Properties predicted by machine learning for real and hypothetical materials

ML-r²SCAN+rVV10 with HSE06 band edges run on monolayer ZrSe2 on TiN(100) (remark: this method failed a lab check) finished: electron barrier = 0.18 eV
ML-r²SCAN run on amorphous Fe43La31Ti26 oxide (remark: a learned potential made the glass) finished: static dielectric constant = 21.1
ML-r²SCAN with HSE06 band edges run on Pd3Pb on AlGaN2(000-1) (remark: this method failed a lab check) finished: electron barrier = 2.91 eV
ML-HSE06 run on (110) LiZn2O2F surface (Cmc2_1, no. 36), from the bulk band edges finished: ionization energy = 7.20 eV
ML-r²SCAN run on a-LuZrON (37.6 at.% Lu, 4.7 at.% Zr, 41.5 at.% O and 16.2 at.% N) (remark: a learned potential made the glass) finished: static dielectric constant = 18.5
ML-r²SCAN+rVV10 run on Pmc2_1 AlGaN2(010) [wurtzite (10-10)]/Pnma Sr3SiO(010) (remark: this method failed a lab check) finished: work of separation = 1.60 J/m²
ML-r²SCAN run on sodium cerium uranium sulfide Na2CeUS4 (P2/m, no. 10) finished: energy of formation = -1.92 eV/atom
ML-r²SCAN with HSE06 band edges run on interface between VPt and InAlP2(001) (remark: this method failed a lab check) finished: electron barrier = 1.10 eV